Surrogate-model predictions

Crystal; Method; Remark; Work of separation [J/m²]
F-43m CdTe(110) on F-43m TmNiSb(110); ML-r2SCAN+rVV10; -; 1.6
Ti(10-10) on a TaAs(103) substrate; ML-r2SCAN+rVV10; -; 3.7
W2B(001) on a NdB3O6(10-1) substrate; ML-r2SCAN+rVV10; this method failed a lab check: work of separation; 1.6
Fm-3m Ag(110) on R-3 Y6WO12(10-11); ML-r2SCAN+rVV10; this method failed a lab check: work of separation; 1.2
Pmc21 AlGaN2(010) [wurtzite (10-10)] on I-42d MgGeP2(110); ML-r2SCAN+rVV10; -; 1.5
P63/mmc NiSb(10-11) on I4/mmm BaO2(001); ML-r2SCAN+rVV10; this method failed a lab check: work of separation; 1.3
PdTe(0001) on a HfSi(001) substrate; ML-r2SCAN+rVV10; -; 2.7
tetragonal MoO2(100) on a Sc2Si2O7(110) substrate; ML-r2SCAN+rVV10; this method failed a lab check: work of separation; 0.5
Fddd TiSi2(111) on P63/mmc Ti(0001); ML-r2SCAN+rVV10; -; 3.9
FePt(101) on a ZrSi(010) substrate; ML-r2SCAN+rVV10; -; 3.5
LaCu2(10-11) on a triclinic HfZrO4(101) [baddeleyite (-101)] substrate; ML-r2SCAN+rVV10; this method failed a lab check: work of separation; 1.7
Po(100) on a CuInS2(110) substrate; ML-r2SCAN+rVV10; this method failed a lab check: work of separation; 0.6
Tl(0001) on SiC(10−10) (4H structure); ML-r2SCAN+rVV10; this method failed its lab check; 1.6
TiRu(111) on a MgPSe3(0001) substrate; ML-r2SCAN+rVV10; this method failed a lab check: work of separation; 2.4
Bi4Se3(0001) on a ZnO(0001)A substrate; ML-r2SCAN+rVV10; this method failed a lab check: work of separation; 1
Ba(110) on TiO2-ended BaTiO3(001) (cubic perovskite structure); ML-r2SCAN+rVV10; this method failed a lab check: a work of adhesion's change between two substrates; 2.3
CoSi2(110) on a LaGaO3(100) substrate; ML-r2SCAN+rVV10; this method failed a lab check: work of separation; 1.8
YPtSb(110) on a BeSe(110) substrate; ML-r2SCAN+rVV10; -; 0.7
TiAl(110) on a BeSe(110) substrate; ML-r2SCAN+rVV10; this method failed a lab check: work of separation; 0.9
KBrO3(11-20) on a Bi2GeO5(110) substrate; ML-r2SCAN+rVV10; -; 0.4
TaGe2(10-10) on a Cu(100) substrate; ML-r2SCAN+rVV10; -; 2.7
Ti6Ge5(110) on a TiSe(10-10) substrate; ML-r2SCAN+rVV10; -; 1.7
Cr3C2(001) on a BaI2(101) substrate; ML-r2SCAN+rVV10; this method failed a lab check: work of separation; 0.7
Fe3Si(110) on a KLuS2(0001) substrate; ML-r2SCAN+rVV10; this method failed a lab check: work of separation; 0.3
ScB12(111) on a RuP2(010) substrate; ML-r2SCAN+rVV10; this method failed a lab check: work of separation; 3.1
Ti3SiC2(0001) on a NbSe2(0001) substrate; ML-r2SCAN+rVV10; -; 3.3
P42/mnm ZnSb2O6(101) on Ima2 Ba2In2O5(100); ML-r2SCAN+rVV10; -; 2.2
ZrH2(101) on a hexagonal C(0001) substrate; ML-r2SCAN+rVV10; -; 0.5
KF(100) on an Ag2O3(010) substrate; ML-r2SCAN+rVV10; -; 0.7
CdCN2(01-12) on a MgS(100) substrate; ML-r2SCAN+rVV10; -; 0.5
TbHg(100) on a Lu(10-10) substrate; ML-r2SCAN+rVV10; -; 2.4
TaRu(101) on a Pr2O2Te(101) substrate; ML-r2SCAN+rVV10; this method failed a lab check: work of separation; 1.5